# Surrogate-model predictions (not simulated directly)

* amorphous La40Ti31Hf15Ge14 oxide: ML-r²SCAN with HSE06's shift (remark: a learned potential made the glass; this method failed a lab check) estimated Tauc gap 4.63 eV
* Mo(110)–Sn-ended CaSnO3(010) interface: ML-r²SCAN+rVV10 with HSE06 band edges electron barrier 0.72 eV
* ZnPd3 [Pm-3m], (111) surface: ML-r2SCAN work function 4.93 eV
* Ni0.54Co0.23Nb0.09B0.14 amorphous alloy: ML-r2SCAN (remark: a learned potential made the glass; the modulus is about 15% above a fully relaxed glass's) Young's modulus 144 GPa